# A fitted model's guesses for known or invented materials (not first-principles results)

* K1 Li1 O1 [I4/mmm], neutral Va_O, O-rich limit: ML-DFT-HSE06 formation energy 5.7 eV